# A fitted model's guesses (not first-principles results)

At the ML-r²SCAN+rVV10 level, I4/mmm NbGa3(001) on P21/c La2Si2O7(011) (remark: this method failed a lab check) shows a separation work of 0.83 J/m².
At the ML-r²SCAN+rVV10 level, Th3P4-type Th3Sb4(110) on a SiC(110) [F-43m] substrate (remark: this method failed a lab check) shows a separation work of 2.11 J/m².
At the ML-r²SCAN+rVV10 level, orthorhombic TiSi(210) on a TiAl3-type NbGa3(101) substrate, lattice match 3 (remark: this method failed a lab check) shows a separation work of 2.66 J/m².
At the ML-r²SCAN+rVV10 level, face-centered cubic Ag(100) on a cubic ZnTe(110) substrate (remark: this method failed a lab check) shows a separation work of 0.84 J/m².
According to ML-r²SCAN+rVV10, tetragonal FeNi(001) on a cubic TiC(100) substrate (remark: this method failed a lab check) has a separation work of 3.65 J/m².
At the ML-r²SCAN+rVV10 level, cubic Fe(110) on a tetragonal Ba2ZnN2(001) substrate (remark: this method failed a lab check) shows a separation work of 1.02 J/m².
According to ML-r²SCAN+rVV10, cubic ScAl3(111) on a hexagonal BN(0001) substrate (remark: this method failed a lab check) has a separation work of 0.35 J/m².
At the ML-r²SCAN+rVV10 level, hexagonal Be(0001) on a cubic ZnTe(110) substrate, lattice match 2 (remark: this method failed a lab check) shows a separation work of 0.64 J/m².
According to ML-r²SCAN+rVV10, tetragonal Co2B(211) on a hexagonal YCu5(0001) substrate, lattice match 2 (remark: this method failed a lab check) has a separation work of 3.91 J/m².
According to ML-r²SCAN+rVV10, tetragonal CuAu(101) on an orthorhombic TaNi3(010) substrate, lattice match 4 (remark: this method failed a lab check) has a separation work of 3.81 J/m².
At the ML-r²SCAN+rVV10 level, Pm-3m TbZn(100) on Pm-3m YbHg(110) (remark: this method failed a lab check) shows a separation work of 2.13 J/m².
At the ML-r²SCAN+rVV10 level, cubic YSe(100) on a hexagonal CrSb(0001) substrate (remark: this method failed a lab check) shows a separation work of 1.63 J/m².
According to ML-r²SCAN+rVV10, orthorhombic MoO3(100) on a cubic BaSe(100) substrate (remark: this method failed a lab check) has a separation work of 0.48 J/m².
According to ML-r²SCAN+rVV10, Pm-3m LaB6(111) on R-3 NiTiO3(0001) (remark: this method failed a lab check) has a separation work of 1.26 J/m².
At the ML-r²SCAN+rVV10 level, Fm-3m CaF2(111) on I4/m Ti4O5(001) (remark: this method failed a lab check) shows a separation work of 0.92 J/m².
According to ML-r²SCAN+rVV10, cubic MgAg(111) on an orthorhombic Sb2S3(100) substrate (remark: this method failed a lab check) has a separation work of 1.00 J/m².